ML estimates.

1. C12H13ClN2O3 (space group P2_1, monoclinic): ML-HSE06 hybrid DFT electronic permittivity 2.76
2. SrMnAsF (space group P4/nmm): ML-PBEsol+U electronic permittivity 7.39
3. BaSrCdH4Cl2 (space group I4mm, tetragonal): ML-r2SCAN meta-GGA electronic permittivity by r2SCAN 3.73
4. ErCuO2 (space group Pnma): ML-HSE06 hybrid DFT electronic permittivity 4.38
5. Na3Sr2LaMoN2O8 (space group I-4, tetragonal): ML-r2SCAN meta-GGA electronic permittivity 3.54
6. Sr3MgSi8P16 (space group P-1, triclinic): ML-r2SCAN meta-GGA electronic permittivity 9.3
7. YbSbO4 (space group C2/c): ML-HSE06 hybrid DFT electronic permittivity 3.87
8. Sc3AgSnS7 (space group P6_3, hexagonal): ML-r2SCAN meta-GGA electronic permittivity 7.42